These calculated values have been blurred a little, so none is exact

According to approximate DFT-HSE06, the Si-vacancy pair (Si_Al–V_O) in α-Al₂O₃ (remark: Si_Al–v_O can rearrange into a lower defect) has a complex binding energy (positive if bound) for Si_Al⁺ + V_O²⁺ → (Si_Al-V_O)³⁺ of -0.61 eV. At the approximate DFT-HSE06 level, the Mg-Ti pair (Mg_Hf–Ti_Hf) in ordered Hf₀.₅Zr₀.₅O₂ in Pc (an ordered alloy) (remark: the host may rearrange around Mg_Hf(0)) shows a complex binding energy (positive if bound) for neutral pair from neutral constituents of 0.04 eV. According to approximate DFT-HSE06, the Ti-N pair (Ti_Si–Nᵢ) in 4H-SiC (remark: Ti_Si–N_i can rearrange into a lower defect; N_i can rearrange into a lower defect) has a complex binding energy (positive if bound) for Ti_Si⁰ + Nᵢ⁰ → (Ti_Si-Nᵢ)⁰ of 1.03 eV. At the approximate DFT-HSE06 level, N on O's site next to Sc on Zr's site in monoclinic ZrO2 in P21/c shows a complex binding energy (positive if bound) for N_O⁻ + Sc_Zr⁻ → (N_O-Sc_Zr)²⁻ of -0.27 eV.